1. scandium iridium oxide Sc2Ir2O7 in No. 227, (111)-oriented surface: ML-RPBE DFT (RPBE) adsorption energy for O* 0.97 eV